Task: estimate the ML-r²SCAN result for Li₂SiTeO₆ [R3].
Answer: K_0 117 GPa

Task: estimate the ML-r²SCAN result for Nb₅CuC₂ [Immm].
Answer: K_0 205 GPa

Q: What does ML-r2SCAN+rVV10 give for Cs₂TlNiOF₅ [I4mm]?
A: The K_0 is 64 GPa.

Task: estimate the ML-LDA result for Zn3Fe6Co3IrPt7 [Cmmm].
Answer: K_0 235 GPa

Task: estimate the ML-r²SCAN result for CaAg₆Sn₂ [P4/mmm].
Answer: K_0 72 GPa

Task: estimate the ML-r²SCAN result for Zn2HfO4 [P4322].
Answer: K_0 161 GPa

Task: estimate the ML-r²SCAN result for CaPtAu₂ [P4/mmm].
Answer: K_0 117 GPa

Task: estimate the ML-r2SCAN+rVV10 result for C₂H₇NO₂S [Cm].
Answer: K_0 15.3 GPa